Q: What does ML-DFT-r2SCAN give for a (101̄4)-oriented BaGaSbTePd₂S₄ surface in R3m, no. 160?
A: The surface energy is 0.4 J m⁻².

Q: What does ML-r2SCAN on a learned potential's paths give for Nbᵢ migration in HfNbGe in Pnma, no. 62 (path: the easiest)?
A: The migration energy is 0.6 eV.

Task: estimate the ML-r2SCAN+rVV10 result for monolayer WSSe (S side down) on Ti2CCl2.
Answer: unrelaxed work of separation W_sep 0.3 J m⁻²

Task: estimate the ML-RPBE result for a (101̄0)-oriented ZnTi₃N₂ surface in P6₃/mmc, no. 194.
Answer: RPBE ΔE_ads(*H) -0.8 eV

Task: estimate the ML-r2SCAN+rVV10 result for Nd₃SbSe₃ in I4₁32, no. 214.
Answer: bulk modulus B 50 GPa

Task: estimate the ML-r2SCAN+rVV10 result for the (0001) surface of BaSrCd2Hg2Sb4 in P-3m1.
Answer: WF 4.4 eV

Q: What does ML-r2SCAN+rVV10 give for a-Zr-Nb-Al-In-O (cation ratio Zr:Nb:Al:In = 42:32:14:12) (remark: a learned potential made the glass)?
A: The formation energy per atom (E_form) is -3.1 eV atom⁻¹.

Task: estimate the ML-DFT-r2SCAN result for KAu₃Sn₄ in Pnma, no. 62.
Answer: bulk modulus B 50 GPa

Task: estimate the ML-r2SCAN with HSE06 band edges result for a native nitrogen interstitial in Ca₂TaN₃ in C2/c, no. 15 (remark: further charges may be stable).
Answer: (0/-) CTL above the VBM 1.8 eV

Q: What does ML-r2SCAN+rVV10 give for the (102) surface of Cu3SbS4 in I-42m?
A: The WF is 5.4 eV.

Task: estimate the ML-DFT-HSE06 result for a (001)-oriented hafnium(IV) oxide surface in Pbca, no. 61 (from the bulk band edges).
Answer: E_vac − E_VBM 9.0 eV

Q: What does ML-r2SCAN+rVV10 with HSE06 band edges give for TiN(001) on a Nb₂O₅(110) substrate?
A: The n-type SBH is 0.5 eV.

Task: estimate the ML-DFT-r2SCAN result for Ba₂AgAl₇ in P4mm, no. 99.
Answer: free-carrier plasma frequency 3.7 eV

Q: What does ML-DFT-r2SCAN give for Ti4MoC5 in I4/m?
A: The bulk resistivity at room temperature is 31 uOhm cm.

Q: What does ML-r2SCAN+D4 give for the (10-2) surface of YTe3 in P21/m?
A: The WF is 5.2 eV.

Task: estimate the ML-r2SCAN with HSE06's shift result for a-Bi-Si-Zr-O (cation ratio Bi:Si:Zr = 45:34:21) (remark: a learned potential made the glass; this method failed a lab check).
Answer: predicted E_Tauc 4.0 eV